Estimates, from a fitted model

For each compound: ML-estimated highest optical mode frequency [cm⁻¹]; ML-estimated bulk modulus [GPa]; ML-estimated hardness H [GPa]; ML-estimated characteristic Debye temperature [K]
RbZn3H7 1867, 15.4, 1.6, 262
Rb2Co3S4 407, 30.7, 2.3, 229
Te3O8 846, 55, 8, 357
TiS5 541, 23.0, 1.9, 251
CsCo2Se3 287, 21.8, 1.6, 161
LaAuSe2 193, 55, 1.6, 188
Al2Pr3Sb2 303, 63, 3.7, 256
KCs2ScF6 (space group Fm-3m) 491, 34.1, 1.5, 260
Ni0.46Cu0.54Fe2O4 684, 172, 8, 497
Cs4MnI3O16 923, 21.2, 1.6, 169
DyRuO3 634, 189, 13, 415
Ba2Ga2H2SeF10 1497, 42.8, 2.4, 282
ordered In2.5Al0.5S4 421, 61, 2.7, 252
ErAlO3 729, 211, 13, 598
TaPO4 1154, 78, 9, 399
CoB7Cl12 1063, 10.4, 1.8, 191
C6Se 1923, 31.3, 13, 398
Bi3NaSe5 160, 41.0, 0.78, 171
Ti0.5Hf0.5S2 359, 40.6, 2.0, 265
Nd2MoC2 759, 126, 7.6, 332
GdYO3 (space group R-3c) 622, 143, 6.8, 441
GaTi4S8 419, 88, 4.7, 385
ZnSe0.75S0.25 (space group #216) 289, 67, 1.6, 286
CoTa1.17Nb0.83O6 (space group #136) 892, 194, 9, 479